crystal & space group & case & theory & remark & result \\
\hline
YPtIn & F-43m & In and Y on each other's sites, charge: 0 & ML-DFT (r2SCAN) & - & formation energy of a pair of neighbouring anti-site defects 1.58 eV \\
Al$_{8}$Ca$_{19}$N$_{7}$ & Fm$\bar{3}$m & neutral vacant nitrogen site, N-rich & ML-DFT (r2SCAN) & - & formation energy 3.21 eV \\
cubic ScAuSn(110)/monoclinic scandium tantalate (010) heterojunction & - & - & ML-r²SCAN+rVV10 with HSE06 band edges & - & barrier height for holes going from the film to the substrate 4.72 eV \\
Rb2AlTlCdBr10 & Pnma & (210) surface & ML-r²SCAN+rVV10 & - & valence band maximum below the vacuum level 6.83 eV \\
amorphous Hf68Li32 oxide & - & - & ML-DFT (r2SCAN) & a learned potential made the glass & ε(0) 17.0 \\
BaMgO$_{6}$Ta & I4/mmm & - & ML-DFT (r2SCAN) & - & rigidity modulus 36.3 GPa \\
Ca$_{3}$Nb$_{2}$NiO$_{9}$ & P$\bar{3}$m1 & (10$\bar{1}$1)-oriented surface & ML-DFT (r2SCAN) & - & specific surface energy 1.10 J/m^2 \\
KSe$_{3}$TbZn & Cmcm & (130)-oriented surface & ML-DFT (r2SCAN) & 4f levels left out & valence band maximum below the vacuum level 5.08 eV \\
Zn30CoFeO32 & P4/mmm & - & ML-r²SCAN+U & - & formation energy -1.59 eV/atom \\
YPt$_{3}$/AlGaAs$_{2}$(110) contact & - & - & ML-r²SCAN with HSE06 band edges & this method failed a lab check & n-type Schottky barrier height 0.95 eV \\
tantalum digermanide/4H-SiC(0001) contact & - & - & ML-DFT (r2SCAN) & - & specific interfacial energy 2.24 J/m^2 \\
CS$_{3}$Sb$_{3}$ & P2$_{1}$/m & - & ML-DFT (r2SCAN) & - & plasma frequency 3.24 eV \\